Learned estimates of DFT results for possibly hypothetical materials.

Within ML-r²SCAN, amorphous P18Te15Sb15Se52 (remark: a learned potential made the glass) is found to have a static dielectric constant of 20.
non-crystalline Al<sub>0.92</sub>Nb<sub>0.08</sub>O<sub>x</sub> was studied in ML-r²SCAN (remark: a learned potential made the glass), where its static dielectric constant equals 10.
Within ML-r²SCAN, non-crystalline Te<sub>0.64</sub>Al<sub>0.36</sub>O<sub>1.82</sub> (remark: a learned potential made the glass) is found to have a static dielectric constant of 14.
non-crystalline B<sub>0.49</sub>Si<sub>0.28</sub>P<sub>0.23</sub>O<sub>1.87</sub> was studied in ML-r²SCAN (remark: a learned potential made the glass), where its static dielectric constant equals 3.9.
Within ML-r²SCAN, non-crystalline ZrTeO<sub>x</sub> (Zr:Te = 81:19) (remark: a learned potential made the glass) is found to have a static dielectric constant of 22.
Within ML-r²SCAN, non-crystalline Si<sub>0.79</sub>Y<sub>0.11</sub>Sr<sub>0.1</sub>O<sub>x</sub> (remark: a learned potential made the glass) is found to have a static dielectric constant of 6.1.
non-crystalline S<sub>0.69</sub>Si<sub>0.19</sub>Li<sub>0.12</sub> was studied in ML-r²SCAN (remark: a learned potential made the glass), where its static dielectric constant equals 5.9.
Within ML-r²SCAN, non-crystalline Ta<sub>0.47</sub>Ba<sub>0.34</sub>Si<sub>0.1</sub>Zr<sub>0.09</sub>O<sub>1.9</sub> (remark: a learned potential made the glass) is found to have a static dielectric constant of 15.